| crystal | space group | functional | long-wavelength limit of the optical refractive index n_∞ |
|---|---|---|---|
| CsAgC2 | #123 | ML-r²SCAN shifted to the HSE06 gap | 1.81 |